{"formula": "monoclinic Ca₂O₂Sb₂Se₃(201̄) slab", "sg": "C2/m", "xc": "ML-r2SCAN+rVV10", "E_surf [J m⁻²]": 0.4}
{"formula": "hexagonal IrPtSi₂Tb₂Y₂(101̄0) slab", "sg": "P6₃/mmc", "xc": "ML-r2SCAN", "E_surf [J m⁻²]": 1.2}
{"formula": "orthorhombic B₂RuSc(210) slab", "sg": "Pnma", "xc": "ML-r2SCAN", "E_surf [J m⁻²]": 2.4}
{"formula": "ZnBSe2", "sg": "P-4m2", "case": "(110) surface", "xc": "ML-r2SCAN+rVV10", "E_surf [J m⁻²]": 0.3}
{"formula": "PtCu7Zn4", "sg": "P-1", "case": "(011) surface", "xc": "ML-r2SCAN", "E_surf [J m⁻²]": 1.4}
{"formula": "monoclinic Bi₂GaIr₃Li₁₀Sn₁₀Zn₄(111) slab", "sg": "C2", "xc": "ML-r2SCAN", "E_surf [J m⁻²]": 0.7}
{"formula": "orthorhombic Au₄Cu₃Ga(113) slab", "sg": "Pmma", "xc": "ML-r2SCAN", "E_surf [J m⁻²]": 1.0}
{"formula": "tetragonal AgTi₄Zn(001) slab", "sg": "P4/mmm", "xc": "ML-r2SCAN", "E_surf [J m⁻²]": 1.5}
{"formula": "La2InAlO6", "sg": "R-3", "case": "(10-11) surface", "xc": "ML-r2SCAN", "E_surf [J m⁻²]": 1.5}
{"formula": "tetragonal CoGaTc(103) slab", "sg": "I4mm", "xc": "ML-LDA", "E_surf [J m⁻²]": 2.2}
{"formula": "hexagonal FeSiTi(303̄1) slab", "sg": "P6̄2m", "xc": "ML-r2SCAN+rVV10", "E_surf [J m⁻²]": 2.7}
{"formula": "CuBr", "sg": "Cmcm", "case": "(010) surface", "xc": "ML-r2SCAN+rVV10", "E_surf [J m⁻²]": 0.2}
{"formula": "monoclinic NOSnY(001) slab", "sg": "P2₁/m", "xc": "ML-r2SCAN+rVV10", "E_surf [J m⁻²]": 0.3}
{"formula": "monoclinic C₇H₇BO₃(331̄) slab", "sg": "Cc", "xc": "ML-r2SCAN", "E_surf [J m⁻²]": 0.1}
{"formula": "hexagonal RhScSn(112̄1) slab", "sg": "P6̄2m", "xc": "ML-r2SCAN", "E_surf [J m⁻²]": 1.3}
{"formula": "rhombohedral GaPr₂Te(112̄0) slab", "sg": "R3̄m", "xc": "ML-r2SCAN+rVV10", "E_surf [J m⁻²]": 0.8}